Learned estimates of DFT results (not simulated directly):

Task: estimate the ML-DFT (r2SCAN) result for amorphous Ge14Bi9Te72Se5 (remark: a learned potential made the glass).
Answer: low-frequency dielectric constant 32

Q: What does ML-DFT (r2SCAN) give for amorphous Ag35Se65 (remark: a learned potential made the glass)?
A: The low-frequency dielectric constant is 22.

Q: What does ML-DFT (r2SCAN) give for amorphous Ga40Se34Te26 (remark: a learned potential made the glass)?
A: The low-frequency dielectric constant is 14.

Task: estimate the ML-DFT (r2SCAN) result for amorphous Si58Al23Y19 oxide (remark: a learned potential made the glass).
Answer: low-frequency dielectric constant 7.0

Task: estimate the ML-DFT (r2SCAN) result for amorphous 79Y2O3-11La2O3-10Al2O3 (mol%) (remark: a learned potential made the glass).
Answer: low-frequency dielectric constant 18

Task: estimate the ML-DFT (r2SCAN) result for amorphous In78Ge14Te8 oxide (remark: a learned potential made the glass).
Answer: low-frequency dielectric constant 15

Task: estimate the ML-DFT (r2SCAN) result for amorphous Ga42Al40Zn18 oxide (remark: a learned potential made the glass).
Answer: low-frequency dielectric constant 10

Q: What does ML-DFT (r2SCAN) give for amorphous 62HfO2-20GeO2-18ZnO (mol%) (remark: a learned potential made the glass)?
A: The low-frequency dielectric constant is 16.

Task: estimate the ML-DFT (r2SCAN) result for amorphous 64Al2O3-28Ga2O3-8Nb2O5 (mol%) (remark: a learned potential made the glass).
Answer: low-frequency dielectric constant 10

Task: estimate the ML-DFT (r2SCAN) result for amorphous 68.4ZnO-25Ga2O3-6.6P2O5 (mol%) (remark: a learned potential made the glass).
Answer: low-frequency dielectric constant 11

Q: What does ML-DFT (r2SCAN) give for amorphous Se50Al31Zr19 oxynitride with 60% N (remark: a learned potential made the glass)?
A: The low-frequency dielectric constant is 14.

Q: What does ML-DFT (r2SCAN) give for amorphous 46Al2O3-30Y2O3-18B2O3-6P2O5 (mol%) (remark: a learned potential made the glass)?
A: The low-frequency dielectric constant is 10.

Task: estimate the ML-DFT (r2SCAN) result for amorphous 52.6SiO2-17Al2O3-30.4CaO (mol%) (remark: a learned potential made the glass).
Answer: low-frequency dielectric constant 7.3

Task: estimate the ML-DFT (r2SCAN) result for amorphous 41TiO2-33ZrO2-26HfO2 (mol%) (remark: a learned potential made the glass).
Answer: low-frequency dielectric constant 24

Task: estimate the ML-DFT (r2SCAN) result for amorphous 62.4SnO2-30.1ZrO2-7.5Ga2O3 (mol%) (remark: a learned potential made the glass).
Answer: low-frequency dielectric constant 16

Q: What does ML-DFT (r2SCAN) give for amorphous 91.3SiO2-8.7P2O5 (mol%) (remark: a learned potential made the glass)?
A: The low-frequency dielectric constant is 3.9.

Q: What does ML-DFT (r2SCAN) give for amorphous Si58Hf42 oxynitride with 34% N (remark: a learned potential made the glass)?
A: The low-frequency dielectric constant is 11.

Task: estimate the ML-DFT (r2SCAN) result for amorphous 80ZrO2-20SiO2 (mol%) (remark: a learned potential made the glass).
Answer: low-frequency dielectric constant 19

Task: estimate the ML-DFT (r2SCAN) result for amorphous Sb32As30Se38 (remark: a learned potential made the glass).
Answer: low-frequency dielectric constant 25

Q: What does ML-DFT (r2SCAN) give for amorphous Si0.66Y0.34O1.354N0.318 (remark: a learned potential made the glass)?
A: The low-frequency dielectric constant is 10.

Task: estimate the ML-DFT (r2SCAN) result for amorphous Hf47Zr20Al19La14 oxynitride with 12% N (remark: a learned potential made the glass).
Answer: low-frequency dielectric constant 20

Task: estimate the ML-DFT (r2SCAN) result for amorphous In43Ta37Sn20 oxide (remark: a learned potential made the glass).
Answer: low-frequency dielectric constant 17

Q: What does ML-DFT (r2SCAN) give for amorphous Hf56Al32Sc12 oxide (remark: a learned potential made the glass)?
A: The low-frequency dielectric constant is 16.

Task: estimate the ML-DFT (r2SCAN) result for amorphous 95.3ZrO2-4.7Ta2O5 (mol%) (remark: a learned potential made the glass).
Answer: low-frequency dielectric constant 24